the Fr₂P₂S₆ (1 0 5) surface (space group Immm) (from the bulk band edges) was studied in ML-r²SCAN+rVV10, where its ionization energy equals 5.4 eV.